Estimates from a network trained on simulations for real and hypothetical materials (not first-principles results).

formula  symmetry  case  functional  remark  result
CrMn₂SiC  Cmcm  -  ML-OFR2  -  bulk modulus 221 GPa
La₂ScAlO₆  P2₁/c  point defect Zr_La  ML-r2SCAN with HSE06 band edges  further charges may be stable  (1-/0) level relative to the valence band maximum 5.38 eV
PoMoWO8  Fd-3m  -  ML-HSE06, on the structure from r2SCAN+U  -  electronic contribution to the dielectric constant 5.10
Ga10Fe6Cu3Ge5  P-31m  -  ML-r2SCAN  -  formation enthalpy 0.01 eV/atom